Neither calculated nor measured, every value below is a machine-learned model's estimate of what the named method would find. Some random noise has been added.

For the binding energy (positive if they attract) (between neutral defects) for In replacing Si next to Pt replacing Si (In_Si–Pt_Si) in zinc-blende SiGe (alloy in an ordered configuration), the ML-estimated HSE06 hybrid DFT value is about 0.33 eV.
For Ca on Ge's site next to Zr on Ge's site in diamond-cubic Ge (Fd-3m), ML-estimated HSE06 hybrid DFT gives the binding energy for neutral defects (positive if bound) as about 2.0 eV.
For the E_bind (> 0 is attractive) for neutral pair from neutral constituents for a defect pair of a hydrogen atom occupying an oxygen lattice site and an antimony atom occupying an oxygen lattice site in tetragonal tin(II) oxide, the ML-estimated HSE06 hybrid DFT value is 0.6 eV.
The table lists the ML-estimated HSE06 hybrid DFT binding energy (positive if they attract) (between neutral defects) for Nb in an interstitial position adjacent to an O substitutional in diamond cubic silicon as 2.3 eV.
Within ML-estimated r2SCAN meta-GGA, the relaxed work of separation (impurity left on the energetically preferred surface) for the interface between NiAl(110) and WSi-ended W5Si3(110) (W5Si3 structure) containing 0.62 ML of sulfur (remark: not checked against measurements) comes to about 1.1 J m-2.
What does ML-estimated r2SCAN meta-GGA give for the dopant segregation energy (positive if the dopant prefers the semiconductor interior to every interface site) of PtSn2 (relaxed from COD 1539835) on Si(100) with titanium at an interstitial site at the interface (remark: an idealized interface)? -1.3 eV.
With the ML-estimated r2SCAN meta-GGA functional, the dopant segregation energy (best interface site relative to the semiconductor interior, negative if the interface is preferred) for the Nb_i defect in the interfacial region of Os/Si(110) (remark: an idealized interface) works out to -1.83 eV.
According to ML-estimated r2SCAN meta-GGA, the relaxed work of separation for CuAu(101) bonded to SnO2(101) (rutile structure) with titanium at a coverage of 2/3 ML in between (remark: not checked against measurements) equals about 2.0 J m-2.
